Rough figures, taken from calculations and perturbed at random

At the approximate r2SCAN meta-GGA level, Sn_{i} migration in hexagonal BN [P6_3/mmc, hexagonal] (net charge 0, unpaired electrons: 2) shows a migration energy barrier E_m parallel to the (0 0 1) plane of 0.19 eV.
At the approximate HSE06 hybrid DFT level, a phosphorus substitutional on silicon adjacent to a fluorine substitutional on carbon (P_{Si}–F_{C}) in 4H-SiC shows a complex binding energy (E_F at midgap, positive = bound) of 0.08 eV.
According to approximate HSE06 hybrid DFT, a vacancy on the oxygen sublattice adjacent to a vacancy on the oxygen sublattice (V_{O}–V_{O}) in wurtzite BeO has an ε(1-/2-) − E_v of 8.08 eV.
At the approximate HSE06 hybrid DFT level, a sodium substitutional on zinc adjacent to a fluorine substitutional on oxygen (Na_{Zn}–F_{O}) in ZnO (remark: a level of Na_Zn may be missing) shows a complex binding energy (F_{O}^1+ + Na_{Zn}^1- -> (F_{O}–Na_{Zn})^0, positive = bound) of 0.35 eV.
According to approximate HSE06 hybrid DFT, Sc on Zr's site next to Ta on Zr's site in monoclinic ZrO2 [P21/c] has an ε(2+/1+) − E_v of 0.87 eV.
At the approximate r2SCAN meta-GGA level, He_{i} migration in rutile SnO2 [P4_2/mnm, tetragonal] (net charge 0) shows a migration barrier along [0 0 1] of 0.4 eV.
At the approximate r2SCAN meta-GGA level, Ti_{i} migration in bulk 2H-MoS2 [P6_3/mmc, hexagonal] (doubly positive, unpaired electrons: 2) (remark: r2SCAN's barrier changed by -0.16 eV from the smaller supercell to the larger, so it may not be converged in the cell's size) shows a migration energy barrier E_m parallel to the (0 0 1) plane of 1.22 eV.
At the approximate HSE06 hybrid DFT level, a vacancy on the strontium sublattice adjacent to a lanthanum substitutional on strontium (V_{Sr}–La_{Sr}) in antiferrodistortive SrTiO3 (remark: sensitive to the host's soft mode; the perfect host can distort, which the reference lacks) shows a complex binding energy (La_{Sr}^1+ + V_{Sr}^2- -> (La_{Sr}–V_{Sr})^1-, positive = bound) of -0.55 eV.
According to approximate HSE06 hybrid DFT, a vacancy on the oxygen sublattice adjacent to a nitrogen substitutional on oxygen (V_{O}–N_{O}) in cuprite Cu2O has a complex binding energy (N_{O}^1- + V_{O}^0 -> (N_{O}–V_{O})^1-, positive = bound) of 0.19 eV.
At the approximate HSE06 hybrid DFT level, Y on Ti's site next to Y on Ti's site in anatase TiO2 [I41/amd] shows a complex binding energy (Y_{Ti}^1- + Y_{Ti}^1- -> (Y_{Ti}–Y_{Ti})^2-, positive = bound) of -0.11 eV.
According to approximate HSE06 hybrid DFT, Hf vacancy in HfSiO4 [I41/amd] (remark: v_Hf(-4) may not be converged) has an E_c − ε(2-/4-) of 5.39 eV.
At the approximate HSE06 hybrid DFT level, N on O's site next to interstitial Cu in α-Al2O3 [R-3c] shows an E_c − ε(3+/2+) of 7.45 eV.
At the approximate HSE06 hybrid DFT level, P on C's site next to interstitial C in C [Fd-3m] (remark: P_C–C_i(+1) is lower with its parts further apart) shows a complex binding energy (P_{C}^1+ + C_{i}^0 -> (P_{C}–C_{i})^1+, positive = bound) of 1.34 eV.
According to approximate HSE06 hybrid DFT, a vacancy on the oxygen sublattice adjacent to a nitrogen substitutional on oxygen (V_{O}–N_{O}) in MgO has a complex binding energy (N_{O}^1- + V_{O}^0 -> (N_{O}–V_{O})^1-, positive = bound) of -0.22 eV.
According to approximate HSE06 hybrid DFT, a tungsten substitutional on indium adjacent to a gallium antisite on the zinc site (W_{In}–Ga_{Zn}) in InGaZnO4 [P2/m, monoclinic] (an ordered alloy) (remark: Ga_Zn–W_In(+4) may not be converged; W_In(+3) may not be converged) has a complex binding energy (Ga_{Zn}^1+ + W_{In}^3+ -> (Ga_{Zn}–W_{In})^4+, positive = bound) of -0.59 eV.
According to approximate HSE06 hybrid DFT, a sulfur substitutional on oxygen adjacent to a sulfur substitutional on oxygen (S_{O}–S_{O}) in β-Ga2O3 [C2/m, monoclinic] has a complex binding energy (S_{O}^0 + S_{O}^0 -> (S_{O}–S_{O})^0, positive = bound) of -0.62 eV.
At the approximate HSE06 hybrid DFT level, Na_{i} migration in orthorhombic YF3 [Pnma, orthorhombic] (singly positive) shows a migration barrier along [0 1 0] of 0.67 eV.
At the approximate r2SCAN meta-GGA level, H_{i} migration in Pt shows an E_mig for 3D diffusion of 0.06 eV.
According to approximate HSE06 hybrid DFT, a vacancy on the oxygen sublattice adjacent to a zirconium substitutional on hafnium (V_{O}–Zr_{Hf}) in ferroelectric orthorhombic HfO2 has an ε(2+/1+) − E_v of 3.86 eV.
According to approximate HSE06 hybrid DFT, C_{i} migration in GaP (net charge 0) has an E_mig for 3D diffusion of 0.76 eV.
According to approximate HSE06 hybrid DFT, Ca on Al's site next to Li on Al's site in wurtzite AlN [P63mc] has a complex binding energy (Ca_{Al}^0 + Li_{Al}^0 -> (Ca_{Al}–Li_{Al})^0, positive = bound) of 1.11 eV.
At the approximate HSE06 hybrid DFT level, an yttrium substitutional on zirconium adjacent to a lanthanum substitutional on zirconium (Y_{Zr}–La_{Zr}) in zircon-type ZrSiO4 shows a complex binding energy (La_{Zr}^0 + Y_{Zr}^0 -> (La_{Zr}–Y_{Zr})^0, positive = bound) of 0.37 eV.
At the approximate HSE06 hybrid DFT level, a vacancy on the scandium sublattice adjacent to a nitrogen substitutional on oxygen (V_{Sc}–N_{O}) in C-type Sc2O3 shows a complex binding energy (N_{O}^4+ + V_{Sc}^0 -> (N_{O}–V_{Sc})^4+, positive = bound) of 4.94 eV.
According to approximate HSE06 hybrid DFT, a vacancy on the silicon sublattice adjacent to a fluorine substitutional on oxygen (V_{Si}–F_{O}) in quartz (SiO2) [P3_221, trigonal] (remark: the host may rearrange around v_Si(-2)) has a complex binding energy (F_{O}^1+ + V_{Si}^2- -> (F_{O}–V_{Si})^1-, positive = bound) of 5.27 eV.
At the approximate HSE06 hybrid DFT level, P migration by the vacancy mechanism in ZnTe [F-43m] (zinc-blende, on Te's site, paired with a vacancy of Te, charge -1) shows an E_mig for 3D diffusion of 2.62 eV.
According to approximate HSE06 hybrid DFT, a vacancy on the cadmium sublattice adjacent to a gallium substitutional on cadmium (V_{Cd}–Ga_{Cd}) in CdTe has an ε(1+/1-) − E_v of 0.07 eV.
At the approximate HSE06 hybrid DFT level, a germanium substitutional on gallium adjacent to a germanium substitutional on gallium (Ge_{Ga}–Ge_{Ga}) in GaN shows a complex binding energy (E_F at the CBM, positive = bound) of -0.02 eV.
At the approximate HSE06 hybrid DFT level, Ga on Si's site next to In on Si's site in diamond cubic Si [Fd-3m] shows an acceptor ionization energy (0/1-) of 1.22 eV.
According to approximate HSE06 hybrid DFT, Al_{i} migration in InP (singly positive) has an E_mig for 3D diffusion of 0.73 eV.
According to approximate HSE06 hybrid DFT, Ge migration by the interstitial mechanism in Y2O3 [Ia-3] (bixbyite, charge +4) has an E_mig for 3D diffusion of 2.58 eV.
At the approximate r2SCAN meta-GGA level, diffusion of oxygen-site sulfur via oxygen vacancies in garnet Y3Al5O12 [Ia-3d, cubic] (net charge 0) (remark: At the highest saddle the closed shell isn't the lowest electronic state) shows a migration barrier along [1 -1 -1] of 3.92 eV.
According to approximate r2SCAN meta-GGA, He_{i} migration in ordered zinc blende In0.5Ga0.5As [P-4m2, tetragonal] (net charge 0) has a migration energy barrier E_m parallel to the (0 0 1) plane of 0.21 eV.